Values estimated by a neural network (not calculations):

When GeHg₂ (P2₁/c) is calculated with ML-r2SCAN, the formation energy per atom is 0.16 eV/atom.
When KZnGaCl4 (P2/c) is calculated with ML-r2SCAN+rVV10, the formation energy per atom is -1.52 eV/atom.
We ran ML-r2SCAN on LiAlSi (P4/nmm) and found that its formation energy per atom is -0.16 eV/atom.
We ran ML-r2SCAN+rVV10 on orthorhombic bismuth titanate (Aea2) and found that its formation energy per atom is -2.35 eV/atom.
When RbHfAsS (Fdd2) is calculated with ML-r2SCAN, the formation energy per atom is -1.31 eV/atom.
When Mn₈Rh₂Pt (C2/m) is calculated with ML-r2SCAN, the formation energy per atom is -0.36 eV/atom.
We ran ML-r2SCAN on La3Ag4Zn2As6 (P31m) and found that its formation energy per atom is -0.76 eV/atom.
We ran ML-r2SCAN on Pb₄O₃ (Pmmm) and found that its formation energy per atom is -0.96 eV/atom.
We ran ML-HSE06+D3 on Pb₇MgTi₁₂O₃₂ (Cm) and found that its formation energy per atom is -2.65 eV/atom.
When Ta4BC (P2/m) is calculated with ML-r2SCAN, the formation energy per atom is -0.58 eV/atom.
We ran ML-r2SCAN on MoGa₄ (Im3̄m) and found that its formation energy per atom is -0.18 eV/atom.
We ran ML-r2SCAN on Ru₄GeP₃ (P3m1) and found that its formation energy per atom is -0.51 eV/atom.
We ran ML-r2SCAN+U on NaMnAsO₄ (Pnma) and found that its formation energy per atom is -1.89 eV/atom.
When ordered Hf₀.₅Ti₀.₅O₂ (I4₁/amd) is calculated with ML-PBE0, the formation energy per atom is -3.41 eV/atom.
We ran ML-r2SCAN on La₁₁Pt₄Si₆ (C2/m) and found that its formation energy per atom is -0.94 eV/atom.
We ran ML-r2SCAN on Ti₆Rh₆OsAl (R3̄m) and found that its formation energy per atom is -0.84 eV/atom.
We ran ML-r2SCAN on AgCdF₃ (R3c) and found that its formation energy per atom is -1.91 eV/atom.
When SrBiO₂(NO₃) (Cm) is calculated with ML-r2SCANh, the formation energy per atom is -1.43 eV/atom.
When Nb₂Ti₂O₈(SO₄) (Cc) is calculated with ML-r2SCAN, the formation energy per atom is -2.70 eV/atom.
When Sm₂In₂SnAu (C2/m) is calculated with ML-r2SCAN, the formation energy per atom is -0.73 eV/atom.
We ran ML-r2SCAN+rVV10 on Pr₂Pd₂O₇ (Fd3̄m) and found that its formation energy per atom is -2.05 eV/atom.
When VMo₃Rh (P3̄1m) is calculated with ML-r2SCAN, the formation energy per atom is -0.07 eV/atom.
We ran ML-r2SCAN+rVV10 on Rb₆ZnAs₂Te (R3̄m) and found that its formation energy per atom is -0.71 eV/atom.
We ran ML-r2SCAN on Sc₅P₄S (P4₂/nmc) and found that its formation energy per atom is -1.83 eV/atom.